Surrogate-model predictions

Q: What does estimated HSE06 hybrid DFT give for Lu on Zr's site next to N on O's site in monoclinic ZrO2 [P21/c] (remark: shallow levels aren't counted)?
A: The ε(+/2-) − Ev is 2.12 eV.